At the ML-r2SCAN meta-GGA level, the (111) BaIrSi surface (space group Pnma, #62) shows a workfunction of 2.15 eV. According to ML-r2SCAN meta-GGA, Ca₂Pd₄GaAl₃ (space group P4̄m2, #115) has a G-modulus of 20.7 GPa. According to ML-r2SCAN meta-GGA, the (021) Cd₄B₆O₁₂S surface (space group P1̄, #2) has an ionisation energy of 6.55 eV. At the ML-r²SCAN and HSE06 level, SrMn₂As₂ (space group P3̄m1, #164) shows an ε_∞ of 8.7. At the ML-r²SCAN with HSE06's shift level, a-Y₀.₄₃Al₀.₃₁Si₀.₂₆O₀.₉₇₄N₀.₄₃₇ (remark: a learned potential made the glass; this method failed a lab check) shows a predicted Tauc band gap of 4.43 eV. According to ML-r²SCAN+rVV10, P6/mmm TaB2(10-11) on Pnma Mg2SiO4(100) (remark: this method failed a lab check) has a work of separation W_sep of 0.98 J m⁻². According to ML-r2SCAN meta-GGA, InIO₄ (space group I4₁/a, #88) (remark: without LO-TO splitting) has a highest optical phonon frequency at Γ of 751 1/cm. According to ML-r²SCANh, Nb₃In₁₇Co₇GeO₃₈ (space group P4̄3m, #215) has a heat of formation of -1.79 eV/atom.